In place of calculations or measurements, all entries below give a machine-learned model's estimate of what the named method would yield. Some random noise has been added.

The surrogate HSE06 data give the binding energy for O on the As sublattice and substitutional Hf on the Ga site in adjacent positions in the GaAs (F-43m) lattice (remark: all defects neutral) as 1.4 eV.
In surrogate HSE06, the pairwise binding energy associated with interstitial Zr in the first coordination shell of the N interstitial in bixbyite Sc2O3 (remark: all defects neutral) is about 5.6 eV.
System: one Na atom in an interstitial position and the S_i defect in adjacent positions in the anatase TiO2 lattice; functional: surrogate HSE06; neutral-state binding energy: 2.19 eV.
At the surrogate HSE06 level, the pairing energy (isolated neutral defects minus neutral pair, positive if bound) for interstitial Zn and interstitial Nb side by side in θ-Al2O3 is -0.1 eV.
Going by surrogate HSE06, the neutral complex binding energy for HfSiO4 (I41/amd) containing the Hf monovacancy and the Cu_i defect as nearest neighbours should be 10.1 eV.
Entry for P at a site normally held by W paired with an interstitial vanadium atom at nearest-neighbour distance in bulk 2H-WS2: surrogate HSE06 defect-pair binding energy (all species neutral, positive for attraction) = 3.1 eV.
Estimated pair binding energy for interstitial Ru in the first coordination shell of the Bi_O substitutional defect in quartz-type GeO2 (remark: all defects neutral) (surrogate HSE06): 3.0 eV.
The surrogate HSE06 association energy (energy released on pairing, with all species neutral) for the N-on-O substitution next to one As atom in place of a host Al atom in θ-Al2O3 is about 5.2 eV.
